To the reader: each result here is what a machine-learned model estimates the named functional would give, not a calculation or measurement. Some random noise has been added.

Method: surrogate HSE06; property: total neutral-cluster binding energy; structure: the vacancy-dopant cluster AsIn2V in diamond cubic Si (Fd-3m); value: 5.17 eV.
Question: For Rh(111) on IrO2(110) (rutile type) with 0.70 ML of B where the two meet (remark: not checked against measurements), what is the work of separation (relaxed separated slabs minus the joined interface, per unit area, with the impurity on its preferred side) in surrogate r2SCAN? Answer: 3.8 J m⁻².
The table lists the surrogate r2SCAN solute segregation energy (energy with the dopant at its preferred interface site less that with it in the semiconductor) for the Mo interstitial at the interface of Rh2Si on SiGe(001) (remark: an idealized interface) as -2.55 eV.
Note that the surrogate HSE06 pairing energy for neutral defects (positive = bound) for the Sb<sub>N</sub>–Pt<sub>Si</sub> center in β-trisilicon tetranitride (P6<sub>3</sub>/m) is 3.7 eV.
Method: surrogate HSE06; property: binding energy E_b for neutral defects (isolated defects minus complex); structure: the (Mn_i–Te_Ge) defect complex in Ge; value: 0.9 eV.
Result for the interface between Pt(001) and Li-terminated LiAlO2(101) (γ-LiAlO2 type) containing 3/4 ML of S (remark: not checked against measurements), surrogate r2SCAN level, relaxed work of separation: 0.4 J m⁻².
The pair binding energy (neutral pair from neutral constituents, positive means attraction) obtained with surrogate HSE06 for Co on Si's site next to H on Si's site in diamond cubic Si (Fd-3m) is 1.88 eV.
Method: surrogate HSE06; property: binding energy (> 0 is attractive) for neutral pair from neutral constituents; structure: P on Te's site next to interstitial F in zinc-blende CdTe (F-43m); value: 0.7 eV.
As for Mn on Ge's site next to Nb on Ge's site in zinc-blende SiGe (F-43m, an ordered alloy), the binding energy of the complex (energy cost of separating the pair) for neutral defects with surrogate HSE06 comes out at about 1.8 eV.
The surrogate HSE06 result for the neutral-pair binding energy (positive when the pair is more stable than its separate neutral parts) of Fe on the W sublattice as a nearest neighbour of the Ru adatom in ML WS2 is about 2.7 eV.
According to surrogate HSE06, the trap binding energy (last interstitial only, all species neutral, positive if trapped) for B at an interstitial site held at the C2V complex in diamond cubic Si (Fd3̄m) equals 5.22 eV.
Based on surrogate HSE06, the association energy (positive means attraction) for neutral defects for H on O's site next to interstitial W in cubic Y2O3 (Ia-3) is estimated at about 2.6 eV.
According to surrogate HSE06, the binding energy (positive if they attract) (between neutral defects) for a sulfur substitutional on antimony paired with a ruthenium substitutional on gallium in gallium(III) antimonide equals 0.6 eV.
